Calculated results with some random noise added

{"formula": "wurtzite AlN", "sg": "P63mc", "case": "zinc on the aluminum site next to the aluminum vacancy", "xc": "approximate HSE06", "remark": "Zn_Al–v_Al can rearrange into a lower defect; v_Al can rearrange into a lower defect", "binding energy associated with Zn_Al(-1) + v_Al(+1) → Zn_Al–v_Al(0) [eV]": 0.82}
{"formula": "MgO", "sg": "Fm-3m", "case": "first-neighbour pair formed by the Ga_Mg substitutional defect and N occupying one O site", "xc": "approximate HSE06", "binding energy (positive if they attract) (Ga_Mg(+1) + N_O(+1) → Ga_Mg–N_O(+2)) [eV]": 0.51}
{"formula": "monoclinic HfO2", "sg": "P21/c", "case": "complex of Al in place of one Hf atom and an O vacancy", "xc": "approximate HSE06", "binding energy for all-neutral constituents [eV]": 3.86}
{"formula": "HfZrO4", "sg": "Pc", "case": "nearest-neighbour configuration of La substituting for Zr and the F-on-O substitution, an ordered alloy", "xc": "approximate HSE06", "binding energy (positive if they attract) (F_O(+1) + La_Zr(-1) → F_O–La_Zr(0)) [eV]": 0.2}
{"formula": "4H-SiC", "case": "one Ge atom in place of a host Si atom adjacent to O at a site normally held by C", "xc": "approximate HSE06", "fixed-charge binding energy (q = 0) [eV]": 0.76}
{"formula": "rutile SnO2", "case": "Nb_Sn substitution next to the Sn vacancy", "xc": "approximate HSE06", "remark": "the host may rearrange around Nb_Sn–v_Sn(0); Nb_Sn–v_Sn can rearrange into a lower defect; the host may rearrange around v_Sn(-1); v_Sn can rearrange into a lower defect", "complex binding energy, Nb_Sn(+1) + v_Sn(-1) → Nb_Sn–v_Sn(0) [eV]": 1.96}
{"formula": "α-quartz SiO2", "case": "nearest-neighbor pair of S in place of one O atom and Al substituting for Si", "xc": "approximate HSE06", "binding energy (positive if they attract) (between neutral defects) [eV]": 2.08}
{"formula": "wurtzite GaN", "case": "Cd atom occupying a Ga site beside As on the N site", "xc": "approximate HSE06", "remark": "As_N–Cd_Ga can rearrange into a lower defect", "energy released by the reaction As_N(0) + Cd_Ga(-1) → As_N–Cd_Ga(-1) [eV]": -0.28}
{"formula": "sapphire (Al2O3)", "case": "C_Al-Si_Al complex", "xc": "approximate HSE06", "remark": "C_Al–Si_Al(-4) can rearrange into a lower defect; C_Al–Si_Al(-4) has rearranged away from the named sites; the host may rearrange around C_Al–Si_Al(-4); C_Al–Si_Al(-4) may not be converged; the host may rearrange around C_Al(-3)", "binding energy for C_Al(-3) + Si_Al(-1) → C_Al–Si_Al(-4) [eV]": 2.56}
{"formula": "bixbyite In2O3", "case": "nearest-neighbour configuration of substitutional C on the O site and substitutional F on the O site", "xc": "approximate HSE06", "complex binding energy for total charge -1 [eV]": 0.25}
{"formula": "ZB GaAs", "case": "arsenic in place of one gallium atom paired with a boron atom occupying a gallium site", "xc": "approximate HSE06", "complex binding energy with E_F at the valence band's top [eV]": 0.15}
{"formula": "tetragonal SrTiO3", "case": "Al_Ti substitution paired with a missing O atom", "xc": "approximate HSE06", "remark": "sensitive to the host's soft mode; the perfect host can distort, which the reference lacks", "binding energy associated with Al_Ti(-1) + v_O(+2) → Al_Ti–v_O(+1) [eV]": -0.41}
{"formula": "β-Ga2O3", "sg": "C2/m", "case": "In on Ga's site next to In on Ga's site", "xc": "approximate HSE06", "pair binding energy for a Fermi level at the host's own trapped hole's level [eV]": 0.14}
{"formula": "hafnon, HfSiO4", "case": "Si_Hf-V_O complex", "xc": "approximate HSE06", "complex binding energy, Si_Hf(-2) + v_O(0) → Si_Hf–v_O(-2) [eV]": 0.64}
{"formula": "diamond", "case": "Al on C's site next to interstitial H", "xc": "approximate HSE06", "binding energy of the neutral pair [eV]": 3.6}
{"formula": "germanium", "case": "nearest-neighbor pair of gallium in place of one germanium atom and arsenic at a germanium site", "xc": "approximate HSE06", "binding energy (positive if they attract) (Fermi level at mid-gap) [eV]": 0.8}
{"formula": "monoclinic ZrO2", "case": "substitutional F on the O sublattice paired with Ge at a Zr site", "xc": "approximate HSE06", "complex binding energy with E_F at the host's own trapped hole's level [eV]": -0.4}
{"formula": "diamond cubic Si", "sg": "Fd-3m", "case": "substitutional In on the Si sublattice paired with interstitial Ni", "xc": "approximate HSE06", "binding energy for E_F pinned at mid-gap [eV]": -0.03}
{"formula": "β-Si3N4", "case": "H interstitial next to substitutional P on the Si site", "xc": "approximate HSE06", "neutral-state association energy [eV]": 3.24}
{"formula": "cubic BN", "case": "substitutional O on the N sublattice beside a Mg_B substitution", "xc": "approximate HSE06", "binding energy with pair and constituents neutral [eV]": 6.97}
{"formula": "zinc-blende CdTe", "sg": "F-43m", "case": "vacant Te site with one Ga atom in place of a host Cd atom as its nearest neighbour", "xc": "approximate HSE06", "complex binding energy, Ga_Cd(+1) + v_Te(0) → Ga_Cd–v_Te(+1) [eV]": 1.19}
{"formula": "quartz-type GeO2", "case": "missing oxygen atom beside yttrium substituting for germanium", "xc": "approximate HSE06", "remark": "Y_Ge can rearrange into a lower defect", "energy lowering upon pairing, Y_Ge(-1) + v_O(+2) → Y_Ge–v_O(+1) [eV]": 3.18}
{"formula": "bulk 2H-MoS2", "case": "V_S vacancy beside F substituting for S", "xc": "approximate HSE06", "pair binding energy at total charge -1 [eV]": 0.34}